# A fitted model's guesses for known or invented materials (not simulated directly)

fcc Al(110) with a fcc Rh(110) overlayer
functional: ML-r2SCAN+rVV10
work function of Rh minus that of Al: 0.44 eV

orthorhombic PdGe(101) with a tetragonal NbTe4(110) overlayer
functional: ML-r2SCAN+rVV10
work function of NbTe4 minus that of PdGe: -0.83 eV

B2 PrMg(100) with a tetragonal CrO2(100) overlayer
functional: ML-r2SCAN+rVV10
work function of CrO2 minus that of PrMg: 3.53 eV

Rh2Si(001) [Pnma] with a tetragonal MnIr(110) overlayer
functional: ML-r2SCAN+rVV10
work function of MnIr minus that of Rh2Si: 0.01 eV

hexagonal Ru(10-11) with an orthorhombic CaAg(001) overlayer
functional: ML-r2SCAN+rVV10
work function of CaAg minus that of Ru: -1.90 eV

orthorhombic PtGe2(101) with a cubic LaS(100) overlayer
functional: ML-r2SCAN+rVV10
work function of LaS minus that of PtGe2: -2.62 eV

tetragonal MoO2(101) with a bcc Nb(100) overlayer, coincidence cell 2
functional: ML-r2SCAN+rVV10
work function of Nb minus that of MoO2: 0.10 eV

cubic NiMnSb(100) with a perovskite Ti3AlC(100) overlayer
functional: ML-r2SCAN+rVV10
work function of Ti3AlC minus that of NiMnSb: 0.41 eV

tetragonal Ta2Se(001) with a cubic LuPd(110) overlayer
functional: ML-r2SCAN+rVV10
work function of LuPd minus that of Ta2Se: -0.20 eV

bcc Mo(110) with a cubic Yb(111) overlayer
functional: ML-r2SCAN+rVV10
work function of Yb minus that of Mo: -1.91 eV

delafossite PtCoO2(01-12) with a hexagonal LaGa2(10-11) overlayer
functional: ML-r2SCAN+rVV10
work function of LaGa2 minus that of PtCoO2: -1.44 eV

monoclinic CuAl(001) with a hexagonal Ti2AlC(0001) overlayer
functional: ML-r2SCAN+rVV10
work function of Ti2AlC minus that of CuAl: 0.40 eV

CsCl-type TbZn(111) with a hexagonal NiSb(10-10) overlayer
functional: ML-r2SCAN+rVV10
work function of NiSb minus that of TbZn: 1.69 eV

P63/mmc Hf2S(0001) on R3m NiS(11-20)
functional: ML-r2SCAN+rVV10
work function of Hf2S minus that of NiS: -1.15 eV

hexagonal MoC(10-10) with a hexagonal V2AlC(0001) overlayer
functional: ML-r2SCAN+rVV10
work function of V2AlC minus that of MoC: -0.48 eV

hexagonal TaSi2(0001) with a tetragonal CoSn2(100) overlayer
functional: ML-r2SCAN+rVV10
work function of CoSn2 minus that of TaSi2: 0.12 eV

tetragonal CuAl2(101) with a cubic RuAl(110) overlayer
functional: ML-r2SCAN+rVV10
work function of RuAl minus that of CuAl2: 0.20 eV

C2/m CuAl(10-1) on Fm-3m Au(111), fit 4
functional: ML-r2SCAN+rVV10
work function of CuAl minus that of Au: -0.87 eV

orthorhombic MoP2(111) with a cubic LiZn(100) overlayer, coincidence cell 2
functional: ML-r2SCAN+rVV10
work function of LiZn minus that of MoP2: -1.46 eV

tetragonal WSi2(001) with a cubic ScS(100) overlayer
functional: ML-r2SCAN+rVV10
work function of ScS minus that of WSi2: -1.93 eV

hexagonal Zr(0001) with a tetragonal TiAl(001) overlayer
functional: ML-r2SCAN+rVV10
work function of TiAl minus that of Zr: 0.32 eV

trigonal HfTe2(0001) with a fcc Cu(111) overlayer
functional: ML-r2SCAN+rVV10
work function of Cu minus that of HfTe2: 0.09 eV

tetragonal ZrH2(101) with a cubic YIr2(100) overlayer
functional: ML-r2SCAN+rVV10
work function of YIr2 minus that of ZrH2: 0.64 eV

hexagonal NbB2(11-20) with a trigonal TiSe2(0001) overlayer, coincidence cell 3
functional: ML-r2SCAN+rVV10
work function of TiSe2 minus that of NbB2: 1.03 eV

P63/mmc Ti3AlC2(0001) on Fm-3m HfC(100)
functional: ML-r2SCAN+rVV10
work function of Ti3AlC2 minus that of HfC: 0.60 eV

cubic BaNbO3(110) with a bcc K(110) overlayer
functional: ML-r2SCAN+rVV10
work function of K minus that of BaNbO3: -0.54 eV

cubic V3Si(100) with a monoclinic Ni3Sn4(100) overlayer, coincidence cell 2
functional: ML-r2SCAN+rVV10
work function of Ni3Sn4 minus that of V3Si: 0.41 eV

trigonal TiTe2(0001) with a fcc Au(111) overlayer
functional: ML-r2SCAN+rVV10
work function of Au minus that of TiTe2: 0.25 eV

P6/mmm LaGa2(10-12) on P-6m2 TaN(10-11)
functional: ML-r2SCAN+rVV10
work function of LaGa2 minus that of TaN: -0.54 eV

cubic Mo3Ga(100) with a tetragonal YSi2(001) overlayer
functional: ML-r2SCAN+rVV10
work function of YSi2 minus that of Mo3Ga: 0.45 eV

NiAs-type RhTe(10-10) with a 1T-PtTe2(0001) overlayer
functional: ML-r2SCAN+rVV10
work function of PtTe2 minus that of RhTe: -0.33 eV

Pm-3m YPd3(110) on P63/mmc Ti3Al(0001)
functional: ML-r2SCAN+rVV10
work function of YPd3 minus that of Ti3Al: 0.13 eV